an ML model of a dielectric-dependent hybrid + SOC gives the interface of β-(In0.125Ga0.875)2O3 with β-(In0.25Ga0.75)2O3 (substrate: β-Al0.5In0.25Sc1.25O3(010)) (remark: this method failed a lab check) an electron barrier from the first layer into the second of -0.26 eV.
ML-r2SCAN+rVV10 gives a (010)-oriented surface of AlNaGeSe4 (I222, orthorhombic) a surface energy of 0.23 J/m².
ML-r2SCAN+rVV10 gives InNdSe3 (P21/m, monoclinic) (evaluated at temperature T = 300 K) an isotopically pure lattice thermal conductivity of 1.33 W/(m K).
ML-r2SCAN meta-GGA gives the (100) surface of Ti4Ni2O (Fd-3m) a work function of 3.68 eV.
ML-r2SCAN with HSE06 band edges gives F incorporated on the S sublattice in In5Bi3S12 (C2/m, monoclinic) (under the most favorable growth conditions for the defect) (remark: further charges may be stable) a formation energy with Fermi level in mid gap of -0.12 eV.
ML-r2SCAN+rVV10 predicts that Pb12H20Cl2N2O2Pd (P21, monoclinic) has a mean electron mass of 0.69 electron masses.
ML-r2SCAN meta-GGA gives an amorphous SiO2/HfO2 stack with an oxide layer whose cations are 75% uranium and 25% tin (remark: a learned potential made the glass; this method failed a lab check; the HfO2 is largely crystalline) a threshold shift of -0.193 V.
ML-r2SCAN+rVV10 gives NbKTe2 (R3m, rhombohedral) a bulk modulus of 49.4 GPa.
ML-r2SCAN+rVV10 predicts that Ga4Ta3Y2 (P21/c, monoclinic) has a shear modulus of 77 GPa.
ML-r2SCAN+U predicts that PuScNa2O6 (R-3, rhombohedral) has a shear modulus of 57 GPa.
ML-r2SCAN meta-GGA predicts that a (011)-oriented surface of Al4IrTm (Cmcm, orthorhombic) has a work function of 3.73 eV.
ML-r2SCAN+rVV10 predicts that non-crystalline ZnO-Sc2O3 (molar ratio 92.5:7.5) (remark: a learned potential made the glass) has a density of 5.26 g/cm³.
ML-r2SCAN+rVV10 predicts that the (011) surface of La4Sc4PS10Cl (P1) has an ionization potential of 5.48 eV.
ML-r2SCAN+rVV10 gives a (10-10)-oriented surface of TaRaSe3 (P63/mmc, hexagonal) a work function of 3.08 eV.
ML-r2SCAN+rVV10 predicts that Cs2Hg3SnP4 (C222) (temperature: 300) has a mean lattice thermal conductivity with one isotope of each element at 300 K by the Boltzmann equation in r2SCAN of 0.58 W/(m K).
ML-r2SCAN+rVV10 with HSE06 band edges gives Se on the Pa site in PaMg3Li2Se6 (C2/m, monoclinic) (remark: further charges may be stable) a transition level above valence band (0/-1) of 1.23 eV.